Estimates for ideal, clean interfaces

Within estimated r2SCAN+rVV10, C2/c Nb2O5(100) on P-3m1 Ba5Ta4O15(0001) is found to have a work of separation per unit area of 0.59 J m-2.

Within estimated r2SCAN+rVV10, Pnma PdSi(101) on R-3m LaCuO2(11-20) (remark: this method failed a lab check: work of separation) is found to have a work of separation per unit area of 0.98 J m-2.

La(111) on CeO2(111) (fluorite structure) was studied in estimated r2SCAN+rVV10 (remark: this method failed a lab check: a work of adhesion's change between two substrates), where its interface separation energy equals 2.55 J m-2.

Within estimated r2SCAN+rVV10, trigonal Te (10-10) on zircon-type ZrSiO₄ (100) is found to have a work of separation per unit area of 0.33 J m-2.

Within estimated r2SCAN+rVV10, cubic BeS (110) on orthorhombic Sr₃Sn₂O₇ (100) is found to have a work of separation per unit area of 0.41 J m-2.

Within estimated r2SCAN+rVV10, bcc W (111) on cubic TaN (100) is found to have a work of separation per unit area of 4.07 J m-2.

cubic Yb (111) on monoclinic NbTe₂ (20-1) was studied in estimated r2SCAN+rVV10, where its work of separation per unit area equals 1.9 J m-2.

Within estimated r2SCAN+rVV10, cubic ScAuSn (100) on orthorhombic RuAs₂ (101) is found to have a work of separation per unit area of 2.29 J m-2.

Within estimated r2SCAN+rVV10, orthorhombic AgCu₂PS₄ (010) on tetragonal BaSe₃ (100) is found to have a work of separation per unit area of 0.44 J m-2.

orthorhombic Ba₂ZnBi₂ (010) on tetragonal SrWO₄ (101) was studied in estimated r2SCAN+rVV10, where its work of separation per unit area equals 0.62 J m-2.

Within estimated r2SCAN+rVV10, cubic LaB₆ (111) on tetragonal Ta₂Ni (211) is found to have a work of separation per unit area of 3.6 J m-2.

Within estimated r2SCAN+rVV10, bcc W (100) on stannite Cu₂CdSnTe₄ (001) (remark: this method failed a lab check: work of separation) is found to have a work of separation per unit area of 2.73 J m-2.

δ-NbN (100) on rhombohedral LaCuO₂ (01-12) was studied in estimated r2SCAN+rVV10 (remark: this method failed a lab check: work of separation), where its work of separation per unit area equals 1.24 J m-2.

Within estimated r2SCAN+rVV10, Sn (100) in contact with C (0001) (graphite structure) (remark: this method failed its lab check) is found to have an interface separation energy of 0.31 J m-2.

orthorhombic YSi (001) on tetragonal Bi₂O₂Se (112) was studied in estimated r2SCAN+rVV10 (remark: this method failed a lab check: work of separation), where its work of separation per unit area equals 2.02 J m-2.

Within estimated r2SCAN+rVV10, tetragonal CoGa₃ (001) on tetragonal SnF₄ (001) (remark: this method failed a lab check: work of separation) is found to have a work of separation per unit area of 0.69 J m-2.

Within estimated r2SCAN+rVV10, Fm-3m Rh(110) on P4/mmm CuAu(110) is found to have a work of separation per unit area of 3.68 J m-2.

Within estimated r2SCAN+rVV10, tetragonal Ba₂Nb₅O₉ (001) on defect chalcopyrite ZnAl₂Te₄ (100) (remark: this method failed a lab check: work of separation) is found to have a work of separation per unit area of 0.72 J m-2.

cubic LiBr (100) on tetragonal BaTiO₃ (110) was studied in estimated r2SCAN+rVV10, where its work of separation per unit area equals 0.67 J m-2.

Within estimated r2SCAN+rVV10, R-3m MoB2(10-14) on Cmcm Pd3S(111) is found to have a work of separation per unit area of 3.25 J m-2.

cubic Yb (100) on tetragonal CaO₂ (001) was studied in estimated r2SCAN+rVV10 (remark: this method failed a lab check: work of separation), where its work of separation per unit area equals 7.51 J m-2.

Within estimated r2SCAN+rVV10, tetragonal FePt (001) on hexagonal ZnO (11-20) (remark: this method failed a lab check: work of separation) is found to have a work of separation per unit area of 1.94 J m-2.

Within estimated r2SCAN+rVV10, orthorhombic Nb₂B₃ (111) on 1T'-MoTe₂ (001) is found to have a work of separation per unit area of 1.06 J m-2.

orthorhombic Ru₅Si₃ (110) on orthorhombic Sb₂S₃ (100) was studied in estimated r2SCAN+rVV10 (remark: this method failed a lab check: work of separation), where its work of separation per unit area equals 1.93 J m-2.